Machine-learning estimates, not calculations

Crystal & Symmetry & Case & Functional & Migration barrier [eV] \\
\hline
ordered zinc-blende Si$_{0.5}$Ge$_{0.5}$ & F-43m & Cr interstitial migration, q = +3 & ML-estimated HSE06 & 1.21 \\
zircon-type hafnium orthosilicate & I4$_{1}$/amd & N interstitial migration, q = -1 & ML-estimated HSE06 & 1.32 \\
monoclinic zirconium oxide & P2$_{1}$/c & Te interstitial migration, q = 0 & ML-predicted HSE06 & 1.85 \\
SnO & P4/nmm & S migration by the interstitial mechanism, tetragonal, charge 0 & ML-estimated r2SCAN & 0.83 \\
zinc-blende indium(III) phosphide & F-43m & Pd interstitial migration, q = +1 & estimated HSE06 & 0.49 \\
3C-silicon carbide & F-43m & P interstitial migration, q = +2 & surrogate HSE06 & 2.21 \\
zircon-type ZrSiO$_{4}$ & I4$_{1}$/amd & S interstitial migration, q = 0 & ML-predicted r2SCAN & 0.55 \\
diamond-cubic silicon & Fd-3m & Zr interstitial migration, q = +2 & ML-predicted r2SCAN & 1.79 \\
ZnSe & F-43m & P migration by the interstitial mechanism, zinc-blende, charge +1 & ML-estimated HSE06 & 0.74 \\
wurtzite gallium(III) nitride & P6$_{3}$mc & vacancy-mediated As diffusion on the N sublattice, q = -1 & estimated HSE06 & 4.45 \\
bixbyite indium sesquioxide & Ia-3 & Nb interstitial migration, q = +3 & ML-r2SCAN & 1.82 \\
wurtzite beryllia & P6$_{3}$mc & vanadium interstitial migration, q = +1 & ML-r2SCAN & 1.33 \\
ordered ferroelectric Hf$_{0.5}$Zr$_{0.5}$O$_{2}$ & Pc & Bi interstitial migration, q = +1 & ML-r2SCAN & 1.31 \\
WC-type tantalum mononitride & P-6m2 & vacancy-mediated Al diffusion on the N sublattice & estimated r2SCAN & 5.23 \\
BAs & F-43m & Re migration by the interstitial mechanism, zinc-blende, charge +2 & surrogate HSE06 & 1.93 \\
zinc-blende ZnTe & F-43m & vanadium interstitial migration, q = +1 & ML-r2SCAN & 0.84 \\
rock-salt magnesia & Fm-3m & Cu interstitial migration, q = -1 & estimated r2SCAN & 0.74 \\
bcc niobium metal & Im-3m & vacancy-mediated H diffusion on the Nb sublattice & ML-estimated r2SCAN & 0.76 \\
C & Fd-3m & Zr migration by the interstitial mechanism, diamond-cubic, charge +2 & ML-r2SCAN & 2.51 \\
HfO2 & P21/c & Be migration by the vacancy mechanism, monoclinic, on Hf's site, paired with a vacancy of Hf, charge -6 & ML-estimated r2SCAN & 1.85 \\
YOF & R-3m & P migration by the interstitial mechanism, rhombohedral, charge +1 & estimated HSE06 & 1.2 \\
garnet Y$_{3}$Al$_{5}$O$_{12}$ & Ia-3d & C interstitial migration, q = +2 & estimated HSE06 & 1.36 \\
zinc-blende boron nitride & F-43m & Cu interstitial migration, q = 0 & estimated r2SCAN & 0.61 \\
zinc-blende aluminum arsenide & F-43m & P interstitial migration, q = +3 & ML-predicted r2SCAN & 1.3 \\